# Properties predicted by machine learning for known or invented materials (not first-principles results)

With ML-r2SCAN, we obtain for the Ir(Tl) alloy at 500 K a grain boundary segregation free energy of -1.16 eV.
Calculations on WMo2Se4S2 (P3m1) with ML-HSE06 yield an optical dielectric constant of 11.3.
Calculations on ZrAgPt2Se6 (P2_1/m) with ML-HSEsol (remark: without LO-TO splitting) yield a maximum zone-center phonon frequency (no LO-TO splitting) of 268 cm⁻¹.
With ML-r2SCAN, we obtain for the (100) surface of In3Ga5O12 (Ia-3d) a surface formation energy of 1.47 J m-2.